Estimated by a model fitted to DFT

Task: estimate the estimated r2SCAN+rVV10 result for tetragonal CoGa3(001)/hexagonal NbN(10-10).
Answer: work of separation 2.21 J m⁻²

Q: What does estimated r2SCAN+rVV10 give for SiO2(100) (I-42d)/cubic NaBr(110)?
A: The work of separation is 1.4 J m⁻².

Task: estimate the estimated r2SCAN+rVV10 result for bcc Nb(100)/bcc Mo(100).
Answer: work of separation 5.33 J m⁻²

Q: What does estimated r2SCAN+rVV10 give for CrB-type TaB(111)/fcc Cu(100)?
A: The work of separation is 3.7 J m⁻².

Q: What does estimated r2SCAN+rVV10 give for orthorhombic Ag3Sn(001)/B2 PrMg(100)?
A: The work of separation is 2.14 J m⁻².

Q: What does estimated r2SCAN+rVV10 give for chalcopyrite AgInTe2(001)/cubic RbAu(100)?
A: The work of separation is 0.84 J m⁻².

Task: estimate the estimated r2SCAN+rVV10 result for hexagonal WB2(0001)/orthorhombic PtSi(100).
Answer: work of separation 4.46 J m⁻²

Q: What does estimated r2SCAN+rVV10 give for zircon-type HfSiO4(110)/rhombohedral CsICl2(10-11)?
A: The work of separation is 0.68 J m⁻².

Q: What does estimated r2SCAN+rVV10 give for hexagonal TaSi2(0001)/cubic CaO(100) (remark: this method failed a lab check: work of separation)?
A: The work of separation is 1.17 J m⁻².

Q: What does estimated r2SCAN+rVV10 give for orthorhombic KCuO2(010)/hexagonal SrAgP(10-12)?
A: The work of separation is 0.89 J m⁻².

Q: What does estimated r2SCAN+rVV10 give for cubic ZrMo2(100)/CsCl-type HoHg(100)?
A: The work of separation is 3.67 J m⁻².

Task: estimate the estimated r2SCAN+rVV10 result for R-3m PdCoO2(0001) on Pm-3m NdB6(111).
Answer: work of separation 4.28 J m⁻²

Task: estimate the estimated r2SCAN+rVV10 result for rock-salt LiI(110)/tetragonal Pb2ZrTiO6(100) [perovskite (110)].
Answer: work of separation 0.83 J m⁻²

Q: What does estimated r2SCAN+rVV10 give for L12 ScRh3(100)/α-B6O(10-11) (remark: this method failed a lab check: work of separation)?
A: The work of separation is 4.06 J m⁻².

Q: What does estimated r2SCAN+rVV10 give for Pnma Nb2C(100) on P63/mmc BaAgSb(10-12) (remark: this method failed a lab check: work of separation)?
A: The work of separation is 1.96 J m⁻².

Q: What does estimated r2SCAN+rVV10 give for Fm-3m ErSb(100) on Fm-3m VN(100)?
A: The work of separation is 1.22 J m⁻².